# Values estimated by a neural network for known or invented materials

- Ca5Sn5Zn2 (Immm, orthorhombic): ML-r²SCAN ρλ along the most favorable axis 22.0 ×10⁻¹⁶ Ω m²
- Hf2Cu2Sc (P4/mbm): ML-r²SCAN ρλ along the most favorable axis 12.7 ×10⁻¹⁶ Ω m²
- Cu2Sr3 (Cmc21, orthorhombic): ML-r²SCAN+rVV10 ρλ along the most favorable axis 24.4 ×10⁻¹⁶ Ω m²
- BaNi2Pd9 (P21, monoclinic): ML-r²SCAN ρλ along the most favorable axis 16.9 ×10⁻¹⁶ Ω m²
- Cu2Ni4Sn7 (C2/m, monoclinic): ML-r²SCAN ρλ along the most favorable axis 11.3 ×10⁻¹⁶ Ω m²
- ORh2Sc4 (I4/mmm, tetragonal): ML-r²SCAN ρλ along the most favorable axis 22.0 ×10⁻¹⁶ Ω m²
- La2Ga5Al (Amm2): ML-r²SCAN ρλ along the most favorable axis 17.3 ×10⁻¹⁶ Ω m²
- AlAu6Ti5 (Immm, orthorhombic): ML-r²SCAN ρλ along the most favorable axis 13.8 ×10⁻¹⁶ Ω m²
- C8La2ReSc2TaTh2 (R3m, rhombohedral): ML-r²SCAN ρλ along the most favorable axis 33.8 ×10⁻¹⁶ Ω m²
- Mg6MoBi2 (P-62m): ML-r²SCAN+rVV10 ρλ along the most favorable axis 29.9 ×10⁻¹⁶ Ω m²
- Ga5La6Rh (Immm, orthorhombic): ML-r²SCAN ρλ along the most favorable axis 23.0 ×10⁻¹⁶ Ω m²
- ScV10Cu4Bi2Mo2 (Imm2): ML-r²SCAN ρλ along the most favorable axis 21.2 ×10⁻¹⁶ Ω m²